Machine-learning estimates, not calculations

compound & functional & ideal work of separation (W_sep) [J/m^2] \\
\hline
hcp Tl(0001) grown on orthorhombic PtGe2(110) & surrogate r²SCAN+rVV10 & 1 \\
P63/mmc Ti2InN(0001) on Pm-3m VIr3(110) & surrogate r²SCAN+rVV10 & 6.3 \\